# Learned estimates of DFT results (not first-principles results)

## interface of GaAs₀.₅₆₂₅P₀.₄₃₇₅ with In₀.₈₇₅Ga₀.₁₂₅As₀.₆₈₇₅P₀.₃₁₂₅, strained to GaAs (001)
ML-HSE06 + spin-orbit coupling results
remark: this method failed a lab check
conduction band offset Ec(In₀.₈₇₅Ga₀.₁₂₅As₀.₆₈₇₅P₀.₃₁₂₅) − Ec(GaAs₀.₅₆₂₅P₀.₄₃₇₅): -0.68 eV

## tetragonal TaP (101)/hexagonal MoSe₂ (0001) contact
ML-r2SCAN+rVV10 with HSE06 band edges results
remark: this method failed a lab check
Schottky barrier Φn: 0.54 eV

## NiPdW [Pnma], neutral nickel vacancy defect, μ_Ni at the Ni-rich limit
ML-r²SCAN results
energy of formation: 2.04 eV

## Hf₅Si₃/Si (100) contact, with Ge segregation
ML-r2SCAN with HSE06 band edges results
remark: this method failed a lab check
Schottky barrier Φn: 0.30 eV

## Ba₂FLiO₄Si [I4/mcm]
ML-r²SCAN results
remark: without LO-TO splitting
maximum zone-center phonon frequency (no LO-TO splitting): 900 cm⁻¹

## Mg₃NbRh₄ [I4/mmm]
ML-HSE results
estimated VBM–CBM gap: 0.00 eV

## MnMg3(CO3)4 [P21]
ML-r2SCAN and HSE06 results
static dielectric constant κ: 6.8

## amorphous Co59B41 oxide
ML-r²SCAN results
remark: a learned potential made the glass
total dielectric constant (electronic + ionic): 9.1

## NiAl (110)/monolayer HfSe₂
ML-r2SCAN+rVV10 with HSE06 band edges results
remark: this method failed a lab check
Schottky barrier Φn: 0.24 eV

## CaAu3Sn2 [Pnma], Au migration by the interstitial mechanism, path: the easiest
ML-r2SCAN on a learned potential's paths results
activation energy for migration: 0.29 eV

## P-4m2 InGaSb2(112) [zincblende (110)] on P-4m2 Si3Ge(210) [diamond structure (310)]
ML-r2SCAN+rVV10 results
remark: this method failed a lab check
W_sep: 1.45 J/m²

## Au (110)/monolayer ZrSe₃
ML-r2SCAN+rVV10 results
unrelaxed work of separation W_sep: 1.08 J/m²

## BiCu₁₂Mn₃ [P4/mmm]
ML-r²SCAN results
plasma frequency: 4.47 eV

## AuNa₈S₃Sb₂Tl [F222]
ML-GW (G0W0 from HSE06) results
estimated VBM–CBM gap: 1.59 eV

## YB₂/Cd₂SeTe (110) contact
ML-r²SCAN results
interfacial energy: 0.21 J/m²

## Rh [Pm-3n], (211) surface
ML-r²SCAN results
surface formation energy: 2.49 J/m²